Neural-network predictions (not first-principles results)

[ML-r2SCAN+rVV10] melt-quenched amorphous Bi28.8Al11.2O60 (remark: a learned potential made the glass): formation energy = -1.82 eV/atom
[ML-r2SCAN+rVV10] melt-quenched amorphous In26.5Al7Sn5.4O61.1 (remark: a learned potential made the glass): formation energy = -2.02 eV/atom
[ML-r2SCAN+rVV10] amorphous Al78Mg13O9 at 2.272 g/cm³ (remark: a learned potential made the glass): formation energy = -0.29 eV/atom
[ML-r2SCAN+rVV10] amorphous Al49Y26Si25 oxynitride with 13% N (remark: a learned potential made the glass): formation energy = -3.06 eV/atom
[ML-r2SCAN+rVV10] melt-quenched amorphous Zn20.3In19Si3.9O56.7 (remark: a learned potential made the glass): formation energy = -1.82 eV/atom
[ML-r2SCAN+rVV10] melt-quenched amorphous Y14.1Ge13.8Si5.3Ta2.1O64.7 (remark: a learned potential made the glass): formation energy = -2.84 eV/atom
[ML-r2SCAN] a-CuAl (atomic ratio Cu:Al = 65:35) (remark: a learned potential made the glass): formation energy = -0.14 eV/atom
[ML-r2SCAN+rVV10] melt-quenched amorphous GeSbSe (atomic ratio Ge:Sb:Se = 12:30:58) (remark: a learned potential made the glass): formation energy = -0.17 eV/atom
[ML-r2SCAN+rVV10] amorphous Ge64H36 at 2.139 g/cm³ (remark: a learned potential made the glass): formation energy = 0.26 eV/atom
[ML-r2SCAN+rVV10] melt-quenched amorphous GeSbSe (atomic ratio Ge:Sb:Se = 8:47:45) (remark: a learned potential made the glass): formation energy = -0.09 eV/atom
[ML-r2SCAN+rVV10] amorphous As43Te27Se30 (remark: a learned potential made the glass): formation energy = 0.05 eV/atom
[ML-r2SCAN+rVV10] melt-quenched amorphous La27.3Si10.6O62.1 (remark: a learned potential made the glass): formation energy = -3.57 eV/atom
[ML-r2SCAN] a-MoFeC (atomic ratio Mo:Fe:C = 78:5:17) (remark: a learned potential made the glass): formation energy = 0.25 eV/atom
[ML-r2SCAN+rVV10] melt-quenched amorphous GaGeSe (atomic ratio Ga:Ge:Se = 13:34:53) (remark: a learned potential made the glass): formation energy = -0.27 eV/atom
[ML-r2SCAN+rVV10] amorphous Al53La24Zr23 oxide (remark: a learned potential made the glass): formation energy = -3.48 eV/atom
[ML-r2SCAN+rVV10] melt-quenched amorphous GeTeSe (atomic ratio Ge:Te:Se = 33:3:64) (remark: a learned potential made the glass): formation energy = -0.18 eV/atom
[ML-r2SCAN+rVV10] melt-quenched amorphous GeAsSbS (atomic ratio Ge:As:Sb:S = 33:26:5:36) (remark: a learned potential made the glass): formation energy = -0.08 eV/atom
[ML-r2SCAN+rVV10] melt-quenched amorphous Al16.1B8.4W7.3Ca4.8O63.4 (remark: a learned potential made the glass): formation energy = -2.81 eV/atom
[ML-r2SCAN+rVV10] melt-quenched amorphous Si–Al–O–N (38.1 at.% Si, 3.3 at.% Al, 13.5 at.% O and 45.1 at.% N) (remark: a learned potential made the glass): formation energy = -1.46 eV/atom
[ML-r2SCAN+rVV10] melt-quenched amorphous GeTeSe (atomic ratio Ge:Te:Se = 5:56:39) (remark: a learned potential made the glass): formation energy = 0.06 eV/atom
[ML-r2SCAN+rVV10] amorphous Si45B36Pt19 oxide (remark: a learned potential made the glass): formation energy = -2.53 eV/atom
[ML-r2SCAN+rVV10] melt-quenched amorphous In23.4Mg6.1Zr6.1W2.7O61.6 (remark: a learned potential made the glass): formation energy = -2.31 eV/atom
[ML-r2SCAN] a-CoZrB (atomic ratio Co:Zr:B = 60:15:25) (remark: a learned potential made the glass): formation energy = -0.14 eV/atom
[ML-r2SCAN+rVV10] amorphous Si49C25H18N8 at 2.408 g/cm³ (remark: a learned potential made the glass): formation energy = -0.01 eV/atom
[ML-r2SCAN+rVV10] melt-quenched amorphous Zn29.5Mg20.5O50 (remark: a learned potential made the glass): formation energy = -2.04 eV/atom
[ML-r2SCAN+rVV10] melt-quenched amorphous W17.7Zn14.5O67.7 (remark: a learned potential made the glass): formation energy = -2.08 eV/atom
[ML-r2SCAN] amorphous Hf54Cu34Ni12 (remark: a learned potential made the glass): formation energy = -0.11 eV/atom
[ML-r2SCAN+rVV10] amorphous Si47W43Al10 oxide (remark: a learned potential made the glass): formation energy = -2.56 eV/atom
[ML-r2SCAN+rVV10] amorphous Sn54Ge25In21 oxide (remark: a learned potential made the glass): formation energy = -1.74 eV/atom
[ML-r2SCAN+rVV10] melt-quenched amorphous GeSbTe (atomic ratio Ge:Sb:Te = 15:9:76) (remark: a learned potential made the glass): formation energy = 0.07 eV/atom
[ML-r2SCAN+rVV10] amorphous B54N28H12C6 at 2.928 g/cm³ (remark: a learned potential made the glass): formation energy = -0.34 eV/atom
[ML-r2SCAN+rVV10] melt-quenched amorphous Ti17W12.3O70.8 (remark: a learned potential made the glass): formation energy = -2.76 eV/atom